Estimated by a model fitted to DFT

| crystal | functional | remark | W_sep [J/m^2] |
|---|---|---|---|
| TiAl(001) with a TaMoN(001) overlayer | estimated r2SCAN+rVV10 | - | 3.8 |
| Fm-3m TiC(100) on P63/mmc Ta2GaC(0001) | estimated r2SCAN+rVV10 | - | 4.3 |
| P4/mmm TiAlN2(110) [rock salt (100)] on Im-3m W(110) | estimated r2SCAN+rVV10 | - | 2.6 |
| InGaAs2(112) [zincblende (110)] with a MgAu(110) overlayer | estimated r2SCAN+rVV10 | this method failed a lab check: work of separation | 1.2 |
| Be(10-10) with a cubic La(100) overlayer | estimated r2SCAN+rVV10 | - | 3 |
| TmAu(110) with a NbTe4(100) overlayer | estimated r2SCAN+rVV10 | - | 1.6 |
| Ccce AuSn4(010) on Fm-3m ZrN(100) | estimated r2SCAN+rVV10 | - | 1.5 |
| Pnma PtGe(101) on P63/mmc Hf(0001) | estimated r2SCAN+rVV10 | - | 4.2 |
| TaRuSb(100) with a TaC(100) overlayer | estimated r2SCAN+rVV10 | this method failed a lab check: work of separation | 2.2 |
| CrB(010) with a TmMg(110) overlayer | estimated r2SCAN+rVV10 | - | 3.8 |
| Cmcm Pd3S(111) on Im-3m Na(100) | estimated r2SCAN+rVV10 | - | 1.6 |
| Sr2Sn(001) with a TbMg(100) overlayer | estimated r2SCAN+rVV10 | this method failed a lab check: work of separation | 1.3 |
| Pm-3m PaIr3(110) on Cm ScAl3N4(010) [wurtzite (11-20)] | estimated r2SCAN+rVV10 | this method failed a lab check: work of separation | 2.5 |
| Pd2Ge(11-21) with a PrB6(111) overlayer | estimated r2SCAN+rVV10 | - | 1.9 |
| ZnO2H2(001) with an YRh2(111) overlayer | estimated r2SCAN+rVV10 | this method failed a lab check: work of separation | 2.3 |
| Rh(110) with an AuSn(0001) overlayer | estimated r2SCAN+rVV10 | - | 3.4 |